Output of a DFT surrogate (not simulated directly).

Within ML-r²SCAN+rVV10 shifted to the HSE06 gap, CsK₃Rb₂Tl₂I₆Br₂ (space group P2/m, #10) is found to have a direct absorption onset at α = 1 μm⁻¹ of 4.28 eV.
RbNa2CrH6 (space group Pnnm) was studied in ML-r²SCAN shifted to the HSE06 gap, where its direct absorption onset at α = 1 μm⁻¹ equals 4.80 eV.
YPS4 (space group P-1) was studied in ML-r²SCAN+rVV10 shifted to the HSE06 gap, where its direct absorption onset at α = 1 μm⁻¹ equals 3.32 eV.
Within ML-r²SCAN+rVV10 shifted to the HSE06 gap, C₉H₉Br₂CrB₂ (space group C2/m, #12) is found to have a direct absorption onset at α = 1 μm⁻¹ of 2.53 eV.
La9Br18O5 (space group P21) was studied in ML-r²SCAN+rVV10 shifted to the HSE06 gap, where its direct absorption onset at α = 1 μm⁻¹ equals 1.60 eV.
Within ML-r²SCAN shifted to the HSE06 gap, Sr₃WO₇ (space group Cmcm, #63) is found to have a direct absorption onset at α = 1 μm⁻¹ of 3.67 eV.
MoS₂Cl₃ (space group P2₁/c, #14) was studied in ML-r²SCAN+U+rVV10 shifted to the HSE06 gap, where its direct absorption onset at α = 1 μm⁻¹ equals 2.69 eV.
Ga₄Ir₂O₉ (space group P-3c1, #165) was studied in ML-r²SCAN+U shifted to the HSE06 gap, where its direct absorption onset at α = 1 μm⁻¹ equals 3.08 eV.
AgCrCl₂F (space group P4/mmm, #123) was studied in ML-r²SCAN+U shifted to the HSE06 gap, where its direct absorption onset at α = 1 μm⁻¹ equals 3.12 eV.
Within ML-r²SCAN+U shifted to the HSE06 gap, Bi₂CoAlS₆ (space group R3, #146) is found to have a direct absorption onset at α = 1 μm⁻¹ of 1.81 eV.
Ba2Cd2As3 (space group C2/m) was studied in ML-r²SCAN+rVV10 shifted to the HSE06 gap, where its direct absorption onset at α = 1 μm⁻¹ equals 0.93 eV.
S₁₄H₁₆FN₅O₃ (space group P-1, #2) was studied in ML-r²SCAN+rVV10 shifted to the HSE06 gap, where its direct absorption onset at α = 1 μm⁻¹ equals 3.61 eV.
Within ML-r²SCAN shifted to the HSE06 gap, Hf₂Si₃Pt₅S₅ (space group Pca2₁, #29) is found to have a direct absorption onset at α = 1 μm⁻¹ of 1.51 eV.
Within ML-r²SCAN+rVV10 shifted to the HSE06 gap, CsLiAg₂Cl₄ (space group I222, #23) is found to have a direct absorption onset at α = 1 μm⁻¹ of 4.39 eV.
Within ML-r²SCAN shifted to the HSE06 gap, BiCuO3 (space group Pnma) is found to have a direct absorption onset at α = 1 μm⁻¹ of 1.74 eV.
Within ML-r²SCAN+U shifted to the HSE06 gap, C₄H₁₄N₂O₁₀Te₂V₂ (space group P-1, #2) is found to have a direct absorption onset at α = 1 μm⁻¹ of 4.44 eV.